C6H4CuN5 [P-1, #2] was studied in ML-HSE06, where its estimated band gap equals 3.16 eV.
Within ML-HSE06, CsNiW2O7 (cesium nickel tungsten oxide) [R-3c, #167] is found to have an estimated band gap of 0.00 eV.